Surrogate-model predictions

Task: estimate the ML-r2SCAN+rVV10 result for Cmcm AgCuS (010) deposited on Pnma BaH$_{2}$ (100).
Answer: work of separation 0.93 J/m²

Q: What does ML-r2SCAN+rVV10 give for Fd-3m LaRh2(100) on Pm-3m TiRe(111)?
A: The work of separation is 4.16 J/m².

Q: What does ML-r2SCAN+rVV10 give for P$\bar{3}$m1 MgO$_{2}$H$_{2}$ (0001) deposited on I4/mmm BaO$_{2}$ (110)?
A: The work of separation is 0.63 J/m².

Task: estimate the ML-r2SCAN+rVV10 result for P6$_{3}$mc BeO (11$\bar{2}$0) deposited on F$\bar{4}$3m BP (100).
Answer: work of separation 1.47 J/m²

Task: estimate the ML-r2SCAN+rVV10 result for Fm$\bar{3}$m Rh (100) deposited on Fm$\bar{3}$m Ba$_{2}$MgWO$_{6}$ (100) (remark: this method failed a lab check: work of separation).
Answer: work of separation 1.6 J/m²

Task: estimate the ML-r2SCAN+rVV10 result for Ce (001) bonded to CuAl2-structured Ta$_{2}$Si (101) (remark: this method has passed no lab check, and failed one on pairs that react).
Answer: work of separation 3.13 J/m²

Q: What does ML-r2SCAN+rVV10 give for Pmn2$_{1}$ WTe$_{2}$ (001) deposited on P6$_{3}$/mmc LaSeF (0001) (remark: this method failed a lab check: work of separation)?
A: The work of separation is 0.3 J/m².

Task: estimate the ML-r2SCAN+rVV10 result for Mg (0001) bonded to rutile-structured IrO$_{2}$ (101) (remark: this method has passed no lab check, and failed one on pairs that react).
Answer: work of separation 4.02 J/m²

Task: estimate the ML-r2SCAN+rVV10 result for P6/mmm ThIr$_{5}$ (0001) deposited on Pm$\bar{3}$m HoTl (100).
Answer: work of separation 4.81 J/m²

Q: What does ML-r2SCAN+rVV10 give for Pm$\bar{3}$m MgPd (111) deposited on P$\bar{3}$m1 Pr$_{2}$O$_{3}$ (0001) (remark: this method failed a lab check: work of separation)?
A: The work of separation is 1.25 J/m².

Task: estimate the ML-r2SCAN+rVV10 result for P-3m1 ZrTe2(0001) on Pm-3m BaSnO3(100) (remark: this method failed a lab check: work of separation).
Answer: work of separation 0.37 J/m²

Task: estimate the ML-r2SCAN+rVV10 result for Pm$\bar{3}$m ScAl$_{3}$ (111) deposited on Pbam Ca$_{2}$SnO$_{4}$ (010) (remark: this method failed a lab check: work of separation).
Answer: work of separation 2.87 J/m²

Task: estimate the ML-r2SCAN+rVV10 result for Pm-3m SrTl(111) on P4/mmm FePt(100).
Answer: work of separation 2.47 J/m²

Task: estimate the ML-r2SCAN+rVV10 result for Im$\bar{3}$m K (110) deposited on Pm$\bar{3}$n Nb$_{3}$Ge (111).
Answer: work of separation 0.87 J/m²

Q: What does ML-r2SCAN+rVV10 give for I4/mmm HfH$_{2}$ (101) deposited on P$\bar{3}$m1 SiTe$_{2}$ (0001)?
A: The work of separation is 1.56 J/m².

Task: estimate the ML-r2SCAN+rVV10 result for Fm$\bar{3}$m PbS (111) deposited on P6$_{3}$/mmc Li$_{3}$P (0001).
Answer: work of separation 1.06 J/m²

Task: estimate the ML-r2SCAN+rVV10 result for P4mm BaTiO$_{3}$ (100) deposited on R$\bar{3}$m LaCuO$_{2}$ (01$\bar{1}$2).
Answer: work of separation 1.63 J/m²

Q: What does ML-r2SCAN+rVV10 give for Pm$\bar{3}$m YPd$_{3}$ (100) deposited on Fm$\bar{3}$m PbF$_{2}$ (110) (remark: this method failed a lab check: work of separation)?
A: The work of separation is 1.62 J/m².

Q: What does ML-r2SCAN+rVV10 give for P4/nmm ZrSiSe (001) deposited on Fm$\bar{3}$m K$_{2}$SnCl$_{6}$ (100) (remark: this method failed a lab check: work of separation)?
A: The work of separation is 0.18 J/m².

Q: What does ML-r2SCAN+rVV10 give for Pm-3m CoGa(111) on I4/mcm Hf2Si(211)?
A: The work of separation is 4.45 J/m².

Task: estimate the ML-r2SCAN+rVV10 result for C2/c Cu6Sn5(001) on Pnma IrGe(011).
Answer: work of separation 2.35 J/m²

Task: estimate the ML-r2SCAN+rVV10 result for Im$\bar{3}$m V (110) deposited on Pbcn AlTaO$_{4}$ (010) (remark: this method failed a lab check: work of separation).
Answer: work of separation 2.35 J/m²

Task: estimate the ML-r2SCAN+rVV10 result for P$\bar{6}$2m Yb$_{3}$Si$_{5}$ (10$\bar{1}$1) deposited on I4/mmm SrGa$_{4}$ (101).
Answer: work of separation 1.81 J/m²

Task: estimate the ML-r2SCAN+rVV10 result for P$\bar{3}$m1 PdTe$_{2}$ (0001) deposited on P6$_{3}$/mmc Sc$_{2}$O$_{2}$S (0001) (remark: this method failed a lab check: work of separation).
Answer: work of separation 0.29 J/m²